A fitted model's guesses for possibly hypothetical materials (not simulated directly).

| formula | space group | method | estimated direct band gap with SOC [eV] |
|---|---|---|---|
| RbBaAs | P6$_3$mc | ML-r2SCAN+rVV10 | 0.88 |
| K$_2$Hf(AsO$_4$)$_2$ | C2 | ML-DFT-HSE06 | 6.01 |